Estimates for ideal, clean interfaces

- trigonal Ti₂O(01-11) deposited on orthorhombic Cr₃C₂(100): estimated r2SCAN+rVV10 separation work 4.3 J/m²
- I4/mmm Pa(110) on I41md NbP(001): estimated r2SCAN+rVV10 separation work 4.3 J/m²
- orthorhombic V₃B₄(001) deposited on cubic InP(110): estimated r2SCAN+rVV10 (remark: this method failed a lab check: work of separation) separation work 2.7 J/m²
- tetragonal ZrSiSe(001) deposited on α-MoB(001): estimated r2SCAN+rVV10 separation work 0.7 J/m²
- hexagonal NbAu₂(10-11) deposited on M'-GdTaO₄(001): estimated r2SCAN+rVV10 (remark: this method failed a lab check: work of separation) separation work 1.3 J/m²
- tetragonal SrNb₄O₆(001) deposited on cubic InSb(100): estimated r2SCAN+rVV10 (remark: this method failed a lab check: work of separation) separation work 0.9 J/m²
- Pmmn Ag3Sn(021) on Pnma SrCaGe(101): estimated r2SCAN+rVV10 (remark: this method failed a lab check: work of separation) separation work 1.6 J/m²
- rhombohedral GeTe(11-20) deposited on rhombohedral RbDyO₂(10-14): estimated r2SCAN+rVV10 separation work 0.5 J/m²
- Pm-3m Ca3SnO(110) on P-4m2 HgCdTe2(100) [zincblende (110)]: estimated r2SCAN+rVV10 separation work 1.5 J/m²
- TiSi₂(001) [Fddd] deposited on cubic Ge(111): estimated r2SCAN+rVV10 (remark: this method failed a lab check: work of separation) separation work 1.9 J/m²
- Pm-3m YPt3(100) on Fm-3m PbS(110): estimated r2SCAN+rVV10 (remark: this method failed a lab check: work of separation) separation work 1.8 J/m²
- F-43m AlAs(110) on Fm-3m K2SnCl6(110): estimated r2SCAN+rVV10 separation work 0.3 J/m²
- Im-3m K(100) on Fm-3m Co(110): estimated r2SCAN+rVV10 separation work 1.1 J/m²
- α2-Ti₃Al(0001) deposited on fcc Pt(110): estimated r2SCAN+rVV10 separation work 5.8 J/m²
- trigonal PtSe₂(0001) deposited on hcp Os(0001): estimated r2SCAN+rVV10 separation work 1.7 J/m²
- C2/m TiO(001) on P63/mmc Re(0001): estimated r2SCAN+rVV10 separation work 3.1 J/m²
- tetragonal AgTcO₄(101) deposited on tetragonal CsN₃(100): estimated r2SCAN+rVV10 separation work 0.6 J/m²
- kesterite Cu₂ZnSnS₄(001) deposited on orthorhombic Rh₂O₃(100): estimated r2SCAN+rVV10 separation work 2 J/m²
- orthorhombic W₂C(010) deposited on orthorhombic Na₂PtO₂(011): estimated r2SCAN+rVV10 (remark: this method failed a lab check: work of separation) separation work 1.5 J/m²
- rhombohedral Ni₃C(11-23) deposited on monoclinic Hf₂Te(001): estimated r2SCAN+rVV10 separation work 2.4 J/m²
- tetragonal Zr₂Ni(110) deposited on rhombohedral NiTiO₃(10-11): estimated r2SCAN+rVV10 (remark: this method failed a lab check: work of separation) separation work 3.3 J/m²
- tetragonal TiAl(110) deposited on orthorhombic CsPbBr₃(010): estimated r2SCAN+rVV10 (remark: this method failed a lab check: work of separation) separation work 1 J/m²
- C49 ZrSi₂(021) deposited on rhombohedral RbNdS₂(10-14): estimated r2SCAN+rVV10 (remark: this method failed a lab check: work of separation) separation work 0.6 J/m²
- δ-NbN(100) deposited on orthorhombic Ag₃Sn(001): estimated r2SCAN+rVV10 separation work 1.3 J/m²
- tetragonal Rb₂HgO₂(001) deposited on ilmenite-type CaSnO₃(01-12): estimated r2SCAN+rVV10 separation work 0.9 J/m²
- hexagonal WN(0001) deposited on cubic CsPbBr₃(100): estimated r2SCAN+rVV10 (remark: this method failed a lab check: work of separation) separation work 1.2 J/m²
- P-43m Cu3TaS4(110) on F-43m TmNiSb(110): estimated r2SCAN+rVV10 separation work 1.4 J/m²
- NiAs-type RhTe(10-10) deposited on hexagonal Pt₂Ge(10-11): estimated r2SCAN+rVV10 separation work 1.6 J/m²
- orthorhombic CaTi₂O₄(001) deposited on cubic CaO(100): estimated r2SCAN+rVV10 (remark: this method failed a lab check: work of separation) separation work 0.9 J/m²
- P6/mmm LaCu2(10-11) on P-6m2 TaN(10-10): estimated r2SCAN+rVV10 separation work 2.2 J/m²
- hexagonal Hf₅Ge₃(10-11) deposited on β′-NbRu(111): estimated r2SCAN+rVV10 separation work 4.3 J/m²
- orthorhombic FeAl₆(001) deposited on trigonal MgO₂H₂(0001): estimated r2SCAN+rVV10 (remark: this method failed a lab check: work of separation) separation work 0.6 J/m²